Properties predicted by machine learning for possibly hypothetical materials

ML-r2SCAN+rVV10 run on NaBaAs in P-62m finished: isotope-pure κ_ph at T = 300 K, averaged over directions (BTE, r2SCAN) = 2.05 W/mK